Estimates for ideal, clean interfaces

[surrogate r2SCAN+rVV10] I4/m Nb5Te4 (110)/Pm-3m PrHg (110) interface: work of separation per unit area = 1.14 J/m2
[surrogate r2SCAN+rVV10] Pmc21 ScAlN2 (010) [wurtzite (10-10)]/I4/mmm Ca4Sb2O (001) interface: work of separation per unit area = 1.03 J/m2
[surrogate r2SCAN+rVV10] P-6m2 MoC (10-10)/Cmcm Pd3S (001) interface: work of separation per unit area = 3.16 J/m2
[surrogate r2SCAN+rVV10] I4/mcm CoSn2 (101)/Fm-3m ScSb (100) interface: work of separation per unit area = 0.95 J/m2
[surrogate r2SCAN+rVV10] P-421c Pd4Se (001)/Fm-3m CdO (100) interface (remark: this method failed a lab check: work of separation): work of separation per unit area = 1.62 J/m2
[surrogate r2SCAN+rVV10] R-3m CaCN2(01-12) on I41/a SrAu2O4(112): work of separation per unit area = 0.96 J/m2
[surrogate r2SCAN+rVV10] Fd-3m LuIr2 (111)/Fm-3m NbN (100) interface: work of separation per unit area = 3.28 J/m2
[surrogate r2SCAN+rVV10] Pm-3m RuAl (100)/P63/mmc Er (0001) interface: work of separation per unit area = 4.94 J/m2
[surrogate r2SCAN+rVV10] P-3m1 Ni2In3 (10-10)/P63/mmc Hf (10-10) interface: work of separation per unit area = 3.46 J/m2
[surrogate r2SCAN+rVV10] Pm-3m KMgF3 (110)/Fm-3m CaF2 (110) interface: work of separation per unit area = 0.83 J/m2
[surrogate r2SCAN+rVV10] I4/mcm Hf2Ge(112) on P4/mmm CoPt(100): work of separation per unit area = 4.35 J/m2
[surrogate r2SCAN+rVV10] R-3m Pt3Te4 (0001)/R-3m Bi (0001) interface: work of separation per unit area = 0.45 J/m2
[surrogate r2SCAN+rVV10] V(110) on YSi(010) (CrB structure) (remark: this method has passed no lab check, and failed one on pairs that react): interface separation energy = 2.63 J/m2
[surrogate r2SCAN+rVV10] Cmcm HfSi2 (021)/Pnma SrNbO3 (100) interface: work of separation per unit area = 2.13 J/m2
[surrogate r2SCAN+rVV10] Cmce Ga(100) on R-3m PdCoO2(0001): work of separation per unit area = 4.34 J/m2
[surrogate r2SCAN+rVV10] P42/n Hf3Ge (100)/P63/mmc Mg (10-10) interface: work of separation per unit area = 2.23 J/m2
[surrogate r2SCAN+rVV10] P63/mmc ZrNi3 (0001)/I4/mmm TaNi2 (001) interface: work of separation per unit area = 4.29 J/m2
[surrogate r2SCAN+rVV10] B-terminated AlB2 (0001)–Pt (001) interface (remark: this method has passed no lab check, and failed one on pairs that react): interface separation energy = 3.76 J/m2
[surrogate r2SCAN+rVV10] P63mc MoN(11-20) on Pm-3m Ti3InN(111): work of separation per unit area = 4.96 J/m2
[surrogate r2SCAN+rVV10] P3121 Te(10-10) on P-3m1 MgBe2N2(0001): work of separation per unit area = 0.3 J/m2
[surrogate r2SCAN+rVV10] Pnma IrSi (011)/Cmcm InPO4 (011) interface (remark: this method failed a lab check: work of separation): work of separation per unit area = 1.43 J/m2
[surrogate r2SCAN+rVV10] P-31m Li2ZrF6 (10-11)/F-43m BAs (110) interface: work of separation per unit area = 0.51 J/m2
[surrogate r2SCAN+rVV10] I4/mcm Pt3Ge(101) on P4/mcc NbTe4(100): work of separation per unit area = 1.34 J/m2
[surrogate r2SCAN+rVV10] Fm-3m Cu (100)/P-3m1 Ho2O2Se (01-11) interface (remark: this method failed a lab check: work of separation): work of separation per unit area = 1.35 J/m2
[surrogate r2SCAN+rVV10] Fm-3m TiC (100)/I-4 Cu2ZnGeTe4 (100) interface (remark: this method failed a lab check: work of separation): work of separation per unit area = 0.48 J/m2
[surrogate r2SCAN+rVV10] Fm-3m CoSi2(111) on R-3m RbLuO2(10-14) (remark: this method failed a lab check: work of separation): work of separation per unit area = 1.08 J/m2
[surrogate r2SCAN+rVV10] P63/mmc Ti(0001) on Fd-3m ZrMo2(111): work of separation per unit area = 5.28 J/m2
[surrogate r2SCAN+rVV10] I4/mmm NbPd3 (101)/P63/mmc Re (10-10) interface: work of separation per unit area = 5.49 J/m2
[surrogate r2SCAN+rVV10] Fm-3m TiC(100) on Immm Nb3B4(001): work of separation per unit area = 3.5 J/m2
[surrogate r2SCAN+rVV10] Fm-3m LaS (100)/P-3m1 TiSe2 (0001) interface: work of separation per unit area = 1.58 J/m2
[surrogate r2SCAN+rVV10] P63/mmc Os(0001) on Pm-3m LuMg(111): work of separation per unit area = 3.82 J/m2
[surrogate r2SCAN+rVV10] P63/mmc Hf3Al3C5 (0001)/R-3m SnSb2Te4 (0001) interface (remark: this method failed a lab check: work of separation): work of separation per unit area = 1.48 J/m2